Estimates for ideal, clean interfaces

Compound & Theory & Remark & Result \\
\hline
Cmcm YGe(001) on P63/m Si3N4(10-10) & ML-predicted r²SCAN+rVV10 & this method failed a lab check: work of separation & work per unit area to separate the interface into two free surfaces 2.3 J/m² \\
P6/mmm SrAg5(10-10) on Cmce Ga(100) & ML-predicted r²SCAN+rVV10 & - & work per unit area to separate the interface into two free surfaces 1.6 J/m² \\
orthorhombic Ta3N5(110)/olivine-type BeAl2O4(101) interface & ML-predicted r²SCAN+rVV10 & - & work per unit area to separate the interface into two free surfaces 2 J/m² \\
tetragonal Ti3Ge(110)/A15 Nb3Au(110) interface & ML-predicted r²SCAN+rVV10 & - & work per unit area to separate the interface into two free surfaces 3.9 J/m² \\
Pa-3 ZnSe2(110) on Fm-3m PbSe(110) & ML-predicted r²SCAN+rVV10 & - & work per unit area to separate the interface into two free surfaces 0.5 J/m² \\
orthorhombic Pd3S(001)/tetragonal Mo2B(211) interface & ML-predicted r²SCAN+rVV10 & - & work per unit area to separate the interface into two free surfaces 3.3 J/m² \\
orthorhombic YCuS2(100)/cubic ScAuSn(100) interface & ML-predicted r²SCAN+rVV10 & - & work per unit area to separate the interface into two free surfaces 0.9 J/m² \\
tetragonal TiAl3(112)/cubic YPt3(110) interface & ML-predicted r²SCAN+rVV10 & - & work per unit area to separate the interface into two free surfaces 4.6 J/m² \\
orthorhombic TiSi(001)/orthorhombic MoP2(021) interface & ML-predicted r²SCAN+rVV10 & - & work per unit area to separate the interface into two free surfaces 2.5 J/m² \\
I4/mmm In(101) on P21/c MoO2(010) & ML-predicted r²SCAN+rVV10 & - & work per unit area to separate the interface into two free surfaces 0.9 J/m² \\
hexagonal La(0001)/rhombohedral Sb(01-15) interface & ML-predicted r²SCAN+rVV10 & - & work per unit area to separate the interface into two free surfaces 2.1 J/m² \\
TaN(11-20) (P-62m)/tetragonal PaAs2(001) interface & ML-predicted r²SCAN+rVV10 & - & work per unit area to separate the interface into two free surfaces 1.4 J/m² \\
half-Heusler YNiSb(110)/monoclinic SrBi2O4(100) interface & ML-predicted r²SCAN+rVV10 & - & work per unit area to separate the interface into two free surfaces 1 J/m² \\
hexagonal BeO(0001)A/trigonal MgO2H2(0001) interface & ML-predicted r²SCAN+rVV10 & - & work per unit area to separate the interface into two free surfaces 0.7 J/m² \\
Pm-3m TmMg(110) on P63/mcm Ti5Si3(10-11) & ML-predicted r²SCAN+rVV10 & - & work per unit area to separate the interface into two free surfaces 2.6 J/m² \\
rhombohedral TlBiS2(0001)/orthorhombic BaI2(101) interface & ML-predicted r²SCAN+rVV10 & - & work per unit area to separate the interface into two free surfaces 0.3 J/m² \\
tetragonal FePd(001)/rhombohedral Pd20Te7(11-20) interface & ML-predicted r²SCAN+rVV10 & - & work per unit area to separate the interface into two free surfaces 3.5 J/m² \\
orthorhombic FeAl3Si2(100)/cubic RbCaF3(100) interface & ML-predicted r²SCAN+rVV10 & this method failed a lab check: work of separation & work per unit area to separate the interface into two free surfaces 0.7 J/m² \\
Si2N2O(010) (sinoite type)/CuAu(101) interface & ML-predicted r²SCAN+rVV10 & this method failed its lab check & reversible work per unit area to separate the interface into two free surfaces 1.4 J/m² \\
orthorhombic HfSi(001)/orthorhombic SrZnO2(001) interface & ML-predicted r²SCAN+rVV10 & this method failed a lab check: work of separation & work per unit area to separate the interface into two free surfaces 1.8 J/m² \\
orthorhombic Cr3C2(001)/orthorhombic Y3Ge5(011) interface & ML-predicted r²SCAN+rVV10 & - & work per unit area to separate the interface into two free surfaces 3.4 J/m² \\
CsCl-type NdCd(110)/cubic Ca3BiN(110) interface & ML-predicted r²SCAN+rVV10 & this method failed a lab check: work of separation & work per unit area to separate the interface into two free surfaces 1.3 J/m² \\
orthorhombic PtO2(110)/cubic RbI(100) interface & ML-predicted r²SCAN+rVV10 & - & work per unit area to separate the interface into two free surfaces 0.7 J/m² \\
PbFCl-type CaHBr(001)/triclinic CaGe2O5(010) interface & ML-predicted r²SCAN+rVV10 & - & work per unit area to separate the interface into two free surfaces 0.4 J/m² \\
hexagonal Cd(0001)/rhombohedral CdCl2(0001) interface & ML-predicted r²SCAN+rVV10 & this method failed a lab check: work of separation & work per unit area to separate the interface into two free surfaces 0.3 J/m² \\
tetragonal V5Si3(101)/orthorhombic W2C(010) interface & ML-predicted r²SCAN+rVV10 & - & work per unit area to separate the interface into two free surfaces 5.8 J/m² \\
rhombohedral Sr2NBr(10-14)/hexagonal GaS(0001) interface & ML-predicted r²SCAN+rVV10 & - & work per unit area to separate the interface into two free surfaces 0.4 J/m² \\
trigonal Ti2O(01-11)/orthorhombic Ta3S2(010) interface & ML-predicted r²SCAN+rVV10 & - & work per unit area to separate the interface into two free surfaces 1.5 J/m² \\
cubic YIr2(111)/tetragonal Sn(110) interface & ML-predicted r²SCAN+rVV10 & - & work per unit area to separate the interface into two free surfaces 2.9 J/m² \\
α-V2C(010)/cubic Ag2O(110) interface & ML-predicted r²SCAN+rVV10 & this method failed a lab check: work of separation & work per unit area to separate the interface into two free surfaces 4.6 J/m² \\
Ta(110) on KMgF3(110) (cubic perovskite structure) & ML-predicted r²SCAN+rVV10 & this method failed a lab check: a work of adhesion's change between two substrates & reversible work per unit area to separate the interface into two free surfaces 0.8 J/m² \\
hexagonal MoTe2(0001)/trigonal CaMg2Sb2(0001) interface & ML-predicted r²SCAN+rVV10 & - & work per unit area to separate the interface into two free surfaces 0.4 J/m² \\